All results below come from a machine-learned surrogate that estimates what the named method would give; none is a calculation or measurement. Some random noise has been added.

Method: surrogate DFT-r2SCAN; property: segregation energy (best interface site versus semiconductor bulk, negative values favour pile-up); structure: Ga on a host lattice site at the junction of AuSn and Si(110) (remark: an idealized interface); value: about 0.0 eV.
Entry for the Hf2Cu/Si(001) interface with Se substituting for Si (remark: an idealized interface): surrogate DFT-r2SCAN bulk-to-interface transfer energy (dopant energy at the best interface site minus that in the semiconductor) = -3.2 eV.
The surrogate DFT-r2SCAN value of the segregation energy per atom (most stable interface position minus a position inside the semiconductor) for a single Se atom replacing Si placed at the Er2Pt-on-Si(001) interface (remark: an idealized interface) is -3.3 eV.
Within surrogate DFT-r2SCAN, the bulk-to-interface segregation energy for an extra Cr atom between lattice sites at the Si(111) face beneath a layer of Rh2Si (remark: an idealized interface) comes to -1.7 eV.
For an interstitial Li atom in the interfacial region of V5Si3/SiGe(001) (remark: an idealized interface), the bulk-to-interface transfer energy (dopant energy at the best interface site minus that in the semiconductor) expected from surrogate DFT-r2SCAN is -0.8 eV.
Surrogate DFT-r2SCAN predicts the bulk-to-interface segregation energy for a single Fe interstitial at an interface site in the Sn/Si(001) stack (remark: an idealized interface) to be about -1.05 eV.
For the WSi2/Ge(110) interface with C on the Ge sublattice (remark: an idealized interface), we find the surrogate DFT-r2SCAN interfacial dopant segregation energy to be about -0.9 eV.
